Approximate values: calculated results with some random noise added.

Next is Sn on Ga's site next to interstitial H in β-Ga2O3 (C2/m), where approximate HSE06 puts the binding energy E_b for neutral pair from neutral constituents (energy cost of separating the pair) at about 0.14 eV.
Within the approximate HSE06 approximation, the binding energy E_b for neutral pair from neutral constituents (energy cost of separating the pair) for Mg on Si's site next to interstitial F in 4H-SiC (P63mc) takes the value 3.4 eV.
For Sc on Al's site next to Sc on Al's site in wurtzite AlN (P63mc), the binding energy E_b for neutral pair from neutral constituents (energy cost of separating the pair) at the approximate HSE06 level of theory is 0.2 eV.
With exchange and correlation described by approximate HSE06, the binding energy E_b for neutral pair from neutral constituents (energy cost of separating the pair) for the F-P pair (F_{i}–P_{Ge}) in Ge (germanium) is 0.9 eV.
[approximate HSE06] The binding energy E_b for neutral pair from neutral constituents (energy cost of separating the pair) for In on Ga's site next to Mg on Ga's site in zinc-blende GaAs (F-43m) is about 0.31 eV.
For reference, the approximate HSE06 binding energy E_b for neutral pair from neutral constituents (energy cost of separating the pair) for the vacancy-P pair (VSi–PGe) in zinc-blende SiGe (an ordered alloy) is 1.6 eV.
For the Hf-B pair (HfSi–BSi) in alpha-quartz silicon dioxide, the binding energy E_b for neutral pair from neutral constituents (energy cost of separating the pair) at the approximate HSE06 level of theory is 0.64 eV.
As for the H-N pair (H_{i}–N_{O}) in MgO (magnesia), the binding energy E_b for neutral pair from neutral constituents (energy cost of separating the pair) with approximate HSE06 comes out at about 5.7 eV.
Approximate HSE06 predicts the binding energy E_b for neutral pair from neutral constituents (energy cost of separating the pair) for the S-Cl pair (SO–ClO) in ZnO (zinc(II) oxide) to be about 0.3 eV.
At the approximate HSE06 level, the binding energy E_b for neutral pair from neutral constituents (energy cost of separating the pair) for the Zr-C pair (ZrSi–CSi) in alpha-quartz silicon dioxide is about 0.84 eV.
If approximate HSE06 is used for the Si-O pair (SiIn–OP) in InP (indium(III) phosphide), the resulting binding energy E_b for neutral pair from neutral constituents (energy cost of separating the pair) is 0.59 eV.
Approximate HSE06 | P on C's site next to interstitial H in 4H-SiC (P63mc) | binding energy E_b for neutral pair from neutral constituents (energy cost of separating the pair) | about 3.1 eV
Approximate HSE06 binding energy E_b for neutral pair from neutral constituents (energy cost of separating the pair) for the Li-Y pair (Li_{i}–Y_{Hf}) in monoclinic hafnia (P21/c, No. 14): about 5.42 eV.
Evaluating the binding energy E_b for neutral pair from neutral constituents (energy cost of separating the pair) for the N-Sb pair (N_{i}–Sb_{Si}) in Si (silicon) with approximate HSE06 gives 1.15 eV.
The table lists the approximate HSE06 binding energy E_b for neutral pair from neutral constituents (energy cost of separating the pair) for the Sb-P pair (SbSi–PGe) in zinc-blende SiGe (an ordered alloy) as 0.97 eV.
The approximate HSE06 functional places the binding energy E_b for neutral pair from neutral constituents (energy cost of separating the pair) for the Sn-Ga pair (SnGa–GaZn) in InGaZnO4 (IGZO) (P2/m, No. 10, an ordered alloy) at about -0.60 eV.
Approximate HSE06 | the Zr-Ca pair (ZrHf–CaHf) in monoclinic hafnia (remark: the host may rearrange around Ca_Hf–Zr_Hf(0); the host may rearrange around Ca_Hf(0)) | binding energy E_b for neutral pair from neutral constituents (energy cost of separating the pair) | -0.03 eV
The approximate HSE06 result for the binding energy E_b for neutral pair from neutral constituents (energy cost of separating the pair) of the Mg-C pair (MgB–CN) in BN (boron nitride) (F-43m, No. 216) is 2.3 eV.
